Output of a DFT surrogate (not simulated directly)

With ML-r2SCAN with HSE06's shift, we obtain for amorphous GeNbSrZnOx (Ge:Nb:Sr:Zn = 52:23:20:5) (remark: a learned potential made the glass; this method failed a lab check) an estimated Tauc band gap of 4.6 eV.
Calculations on amorphous SiNbOx (Si:Nb = 86:14) with ML-r2SCAN with HSE06's shift (remark: a learned potential made the glass; this method failed a lab check) yield an estimated Tauc band gap of 5.2 eV.